Estimates, from a fitted model

For each compound: ML-estimated total thermal conductivity [W/(m K)]; ML-estimated bulk modulus [gigapascals]; ML-estimated enthalpy of formation [eV/at.]; ML-estimated rigidity modulus [GPa]; ML-estimated Young's modulus [gigapascals]
V₁₀Ge₇, 4.99 148 -0.40 90 222
K2CsAlF6, 1.19 35.6 -3.47 18 45.7
Rb3BeFeS8Si2, 1.33 29.5 -1.23 14 37.0
CuCr₀.₈₂Sn₁.₁₈S₄, 1.25 74 -0.63 33 84
Ga2Os, 7.7 197 -0.25 110 267
PRh3, 15.7 238 -0.55 78 211
Fe₀.₂₁Yb₁.₇₉Si₂O₇, 4.73 149 -3.38 64 177
Yb₁.₇₅Er₀.₂₅Se₃, 1.04 66 -1.94 27 70
HLa(WO₄)₂, 2.29 87 -2.50 33 86
Pr₂Ag₂Ru₃S₁₀, 1.34 89 -0.97 39 98
K₀.₆Cs₀.₄Cl, 1.59 17.1 -2.28 8 21.5
Cl₆Cs₄Pb₀.₈₈Sn₀.₁₂, 0.306 12.0 -1.97 6.0 15.4
YAgGePt, 10.9 118 -0.80 37 99
Mg₀.₅Ga₂.₅O₄, 9.4 180 -2.40 74 201
Ca₁.₀₀₈Mg₀.₉₈₄Co₀.₀₀₅Mn₀.₀₀₀₇Fe₀.₀₀₂₃Sn₂O₆, 5.2 160 -2.50 80 208
PrAlTe3, 0.70 39.7 -1.18 19 48.7
CeOSbTe2 (P4/nmm), 0.75 49.6 -1.56 22 55
SmSiNi, 8.1 107 -0.80 44 117
Mn₀.₉₇Fe₀.₀₂Mg₀.₀₀₅Si₀.₀₈C₀.₉₂O₃, 4.05 114 -1.89 47 117
P3S, 7.3 18.7 -0.16 13 32.8
ZrCdS3, 1.72 63 -1.37 25 66
InGeRh₃, 8.4 184 -0.49 68 181
AgGaSeS, 0.81 58 -0.57 19 52
CaCo₁₀As₆, 2.13 147 -0.35 69 180
CsInZnS₃, 1.09 27.4 -1.12 14 37.1
Cu₃TaS₃.₉₃Se₀.₀₇, 3.45 44.6 -0.71 24 60
Al₀.₉Ga₀.₁As, 22.4 74 -0.57 43 105
KGaTe₂, 1.27 19.9 -0.82 12 29.5
Ba₂SiSe₄, 0.82 32.3 -1.70 16 40.2
Cs₃LaSb₂, 0.58 14.6 -0.78 6.6 17.7
TlBiS1.8O0.2, 0.58 31.8 -0.42 17 41.6
ZnSnAs₁.₂P₀.₈, 3.00 66 -0.27 36 90